Rough figures, taken from calculations and perturbed at random.

Approximate r²SCAN | diffusion of the Mn(Rh)-V(Rh) complex in fcc Rh (Fm-3m, cubic) | activation energy for diffusion (E_a) | 3.58 eV
The entry for diffusion of the In(Al)-V(Al) complex in fcc Al (Fm-3m, cubic) records the approximate r²SCAN activation energy for diffusion (E_a) as about 1.00 eV.
System: diffusion of the Ge(Au)-V(Au) complex in fcc Au (Fm-3m, cubic); functional: approximate r²SCAN; activation energy for diffusion (E_a): about 0.5 eV.
With approximate r²SCAN, the activation energy for diffusion (E_a) for Si migration by the vacancy mechanism in Ta (Im-3m, bcc, on Ta's site, paired with a vacancy of Ta) is 3.6 eV.
In the approximate r²SCAN description of diffusion of the Al(Ni)-V(Ni) complex in fcc Ni (Fm-3m, cubic), the activation energy for diffusion (E_a) is 2.70 eV.
The approximate r²SCAN number for the activation energy for diffusion (E_a) of diffusion of the Mn(Ti)-V(Ti) complex in hcp Ti (P6_3/mmc, hexagonal) is 3.2 eV.
Approximate r²SCAN | Au migration by the vacancy mechanism in W (Im-3m, bcc, on W's site, paired with a vacancy of W) | activation energy for diffusion (E_a) | about 4.9 eV
